Importantly, the ML-estimated lattice thermal conductivity of CuSbSeO is 1.30 W/(m K).
Importantly, the ML-estimated lattice thermal conductivity of AsCaRh5 is 3.99 W/(m K).